Estimates, from a fitted model

# ML-estimated band gap [eV]; ML-estimated highest phonon frequency [cm⁻¹]; ML-estimated formation enthalpy per atom [eV/atom]
Ba2LiAlTe4, 2.16 340 -1.44
Dy₄Y₃TaSi₄O₂₁, 5.17 1030 -3.61
F4̄3m Zn₀.₈₅Cd₀.₁₅Se, 2.43 224 -0.83
Sn0.09Pb0.91Se, 0.12 48.7 -0.49
P3̄m1 Cs₃Bi₀.₇₉Sb₁.₂₁Cl₉, 2.82 312 -1.59
Cu₀.₉Cd₀.₁Cl₂, 2.20 365 -0.78
Zn₂InC₁₀IO₁₀, 3.68 2114 -0.83
YAgO₂, 3.69 599 -2.53
GeS₀.₆Se₀.₄, 1.39 303 -0.33
NbNiS₃, 0.43 429 -0.89
Tl4V2S11, 1.52 520 -0.49
Hg3AgPS6, 2.07 550 -0.26
Cd₂AsN₃, 1.82 836 0.10
Al₀.₈₅Fe₀.₁₅HO₂, 3.73 2125 -2.41
Al0.95Ga0.05Sb, 1.58 338 -0.26
In₂.₈₅As₀.₁₅AgTe₅, 0.71 194 -0.33